Output of a DFT surrogate for possibly hypothetical materials (not first-principles results)

When Nd5SiTe5 [#12] is calculated with ML-r2SCAN, the bulk modulus B is 49.3 GPa.
When Cs2ZnSi4 [Fddd] is calculated with ML-r2SCAN, the high-frequency relative permittivity is 6.39.